Neural-network predictions for known or invented materials:

ML-DFT (r2SCAN) predicts that Hf$_{3}$Nb$_{2}$Ni intermetallic (P2$_{1}$/m) has a modulus of elasticity of 111 GPa.

ML-r2SCAN+U gives the cobalt copper tungsten oxide Co$_{4}$Cu$_{9}$WO$_{18}$ (C2/m) a modulus of elasticity of 145 GPa.